Estimated by a model fitted to DFT

compound  case  functional  binding energy (n-type limit, E$_{F}$ = E$_{c}$, > 0 is attractive) [eV]
ferroelectric orthorhombic HfO$_{2}$  complex of a fluorine dopant on an oxygen site and a cadmium dopant on a hafnium site ($\mathrm{F_{O}}$–$\mathrm{Cd_{Hf}}$)  ML-HSE06  0.65